Machine-learning estimates for materials that may not exist (not simulated directly):

Within ML-r²SCAN+rVV10, BaIrAs2 (Cmcm) is found to have a reflectance (650 nm) of 44.9 %. Within ML-r²SCAN, BaIrGe2 (P21/m) is found to have a reflectance (650 nm) of 47.9 %. Within ML-r²SCAN, SrB3As (P4mm) is found to have a reflectance (650 nm) of 36.0 %. Within ML-r²SCAN, YCu4Pd (F-43m) is found to have a reflectance (650 nm) of 52.7 %. Zr3Cu (Pm-3n) was studied in ML-r²SCAN, where its reflectance (650 nm) equals 69.6 %. Within ML-r²SCAN, ZnNi2Se3 (P-3m1) is found to have a reflectance (650 nm) of 57.2 %. Within ML-r²SCAN, Hf4SnC3 (P63/mmc) is found to have a reflectance (650 nm) of 51.0 %. La6IrIn2 (P-62m) was studied in ML-r²SCAN, where its reflectance (650 nm) equals 59.6 %. Within ML-r²SCAN, La5Zr2Mg (I4mm) is found to have a reflectance (650 nm) of 71.4 %. Within ML-r²SCAN, ScYB2 (Amm2) is found to have a reflectance (650 nm) of 44.6 %. Within ML-r²SCAN, Y6In6Sn2Ge3C (P1) is found to have a reflectance (650 nm) of 56.3 %. Al3V3Co4Cu6Ru5 (I-4m2) was studied in ML-r²SCAN, where its reflectance (650 nm) equals 62.4 %.